zinc tantalum oxide Zn₃Ta₂O₈ (C2/c, No. 15) by ML-DD-r²SCANH with spin-orbit coupling → predicted band gap 6.53 eV
calcium tin oxide CaSn₂O₅ (P-1, No. 2) by ML-r2SCAN (remark: without LO-TO splitting) → ω_max(Γ) 746 cm⁻¹
indium telluride InTe₅ (P2/m, No. 10), (11-1) facet by ML-r²SCAN+rVV10 → work function 4.91 eV
La₄Ca₃Pd intermetallic (P4/mmm, No. 123) by ML-r2SCAN → ΔHf -0.16 eV per atom
InGaAs (37.5% In)/AlAs heterojunction, coherently strained to (001)-oriented In₀.₆₂₅Ga₀.₃₇₅As by ML-HSE06 + SOC (remark: this method failed a lab check) → electron barrier from the first layer into the second layer 0.63 eV
InAs/Zn₀.₀₆₂₅Hg₀.₉₃₇₅S₀.₇₅Se₀.₂₅ heterojunction, coherently strained to (001)-oriented InP by ML-HSE06 + SOC (remark: this method failed a lab check) → electron barrier from the first layer into the second layer -0.48 eV
calcium gallium vanadium oxide Ca₅Ga₆V₄O₂₄ (I-42m, No. 121) by ML-HSE06 → static k value 10.4
scandium vanadium aluminum boride ScVAl₂B₈ (P6mm, No. 183) by ML-r2SCAN → shear elastic modulus 167 GPa
Zn₂Ge₂As₃P (C2, No. 5), Ga-on-P substitution, Δμ at the growth limit of lowest defect ΔHf by ML-r²SCAN with HSE06 band edges (remark: further charges may be stable) → formation energy with the Fermi level at midgap 1.33 eV
YScO₃(001) [Pnma] contacted by TiC(100) [Fm-3m], fit 4 by ML-r²SCAN+rVV10 with HSE06 band edges (remark: this method failed a lab check) → n-type Schottky barrier 3.33 eV
calcium platinum hydride CaPtH₆ (F-43m, No. 216), La-on-Ca substitution, Δμ at the growth limit of lowest defect ΔHf by ML-r²SCAN with HSE06 band edges (remark: further charges may be stable) → formation energy with the Fermi level at midgap -0.43 eV
BIn₃ (Pm-3m, No. 221), neutral In monovacancy, In-rich growth conditions by ML-r2SCAN → defect formation enthalpy ΔHf 0.05 eV
C₃₂H₂₄Br₄N₈O₁₀Zn (P-1, No. 2) by ML-r²SCAN+rVV10 → average electron effective mass 9.6 m_0
Ca₂YMgGa₂Pt₈ (R-3, No. 148) by ML-r2SCAN → bulk modulus B0 135 GPa
strontium calcium niobium oxide Sr₃CaNb₂O₉ (P4₂/m, No. 84) by ML-r2SCAN → average electron effective mass 1.29 m_0
TiCu intermetallic (P4/nmm, No. 129), Cu–Ti antisite pair, charge: 0 by ML-r2SCAN → energy required to interchange two atoms on nearby lattice sites 1.80 eV
K3Li5Ti6TeO19 (P-3) by ML-r²SCAN+rVV10 → average electron effective mass 5.1 m_0
radium yttrium bismuth oxide Ra₂YBiO₆ (Fm-3m, No. 225) by ML-HSE06 → electronic dielectric constant 4.20
In0.625Ga0.375As0.6875P0.3125/Cd0.6875Mg0.3125Te on InP(001) by ML-HSE06 + SOC (remark: this method failed a lab check) → electron barrier from the first layer into the second layer 0.80 eV
amorphous Si76Ta13La11 oxynitride with 8% N by ML-r2SCAN (remark: a learned potential made the glass) → ΔE_form -2.82 eV per atom
BeH19C23I6N4 (Cmmm) by ML-r²SCAN+rVV10 → average electron effective mass 3.4 m_0
Ir(001) on Ti-ended Ti3AlC2(0001) (312 MAX structure) by ML-r²SCAN+rVV10 (remark: this method failed a lab check) → work of separation W_sep 6.53 J/m²
single-layer MoSSe (S side down) in contact with Pb(100) by ML-r²SCAN+rVV10 with HSE06 band edges (remark: this method failed a lab check) → n-type Schottky barrier 0.27 eV
amorphous Ge28Si36Te24Se12 by ML-r²SCAN with HSE06's shift (remark: a learned potential made the glass; this method failed a lab check) → predicted Tauc gap 0.81 eV